Learned estimates of DFT results (not simulated directly)

Ni$_{2}$CuTi (Amm2), (100) surface | ML-DFT-r2SCAN | adsorption energy of H by r2SCAN: -0.8 eV
Sn$_{5}$IrBa (P4/mmm), (112) surface | an ML model of the study of adsorption in HSE06 (starting from r²SCAN's structures) | adsorption energy of CO by HSE06: -1.6 eV
AgRaNaSiO$_{4}$ (P2$_{1}$2$_{1}$2$_{1}$), (011) surface | ML-RPBE | adsorption energy of OH by RPBE: 1.0 eV
CoNiCu2 (R3m), (11-20) surface | ML-RPBE | adsorption energy of H by RPBE: -0.4 eV